{"formula": "Sn3Zn3C", "sg": "No. 227", "case": "neutral Zn monovacancy (V_{Zn}), Zn-rich", "xc": "ML-r²SCAN", "defect formation energy [eV]": 0.36}
{"formula": "MgIn3Si4Ag2S7", "sg": "No. 1", "case": "neutral S monovacancy (V_{S}), S-rich", "xc": "ML-r2SCANh", "defect formation energy [eV]": 2.41}
{"formula": "Sr2NdFe3O8", "sg": "P4/mmm", "case": "neutral Fe vacancy, Fe-rich", "xc": "ML-r2SCAN+U", "defect formation energy [eV]": 5.16}
{"formula": "L12 ScRh3", "case": "neutral Rh monovacancy (V_{Rh}), Rh-rich", "xc": "ML-r²SCAN", "defect formation energy [eV]": 1.88}
{"formula": "ordered GeSe0.5S0.5", "sg": "No. 26", "case": "neutral S monovacancy (V_{S}), S-rich", "xc": "ML-r2SCAN+rVV10", "defect formation energy [eV]": 2.48}
{"formula": "hilgardite-type Pb2B5O9I", "case": "neutral O monovacancy (V_{O}), O-rich", "xc": "ML-r²SCAN", "defect formation energy [eV]": 5.76}
{"formula": "FePd3", "sg": "No. 44", "case": "neutral Fe monovacancy (V_{Fe}), Fe-rich", "xc": "ML-r²SCAN", "defect formation energy [eV]": 1.45}
{"formula": "Ti25Al27Sn26", "sg": "No. 146", "case": "neutral Ti monovacancy (V_{Ti}), Ti-rich", "xc": "ML-r²SCAN", "defect formation energy [eV]": 0.46}
{"formula": "Li2Ca4SiTe3", "sg": "No. 2", "case": "neutral Li monovacancy (V_{Li}), Li-rich", "xc": "ML-r2SCAN+rVV10", "defect formation energy [eV]": 1.44}
{"formula": "CsSmZnS3", "sg": "No. 63", "case": "neutral S monovacancy (V_{S}), S-rich", "xc": "ML-HSE", "defect formation energy [eV]": 3.52}
{"formula": "CaAgIn2", "sg": "No. 63", "case": "neutral In monovacancy (V_{In}), In-rich", "xc": "ML-r²SCAN", "defect formation energy [eV]": 1.33}
{"formula": "YPd2GeSi", "sg": "I4mm", "case": "neutral Si vacancy, Si-rich", "xc": "ML-r²SCAN", "defect formation energy [eV]": 2.12}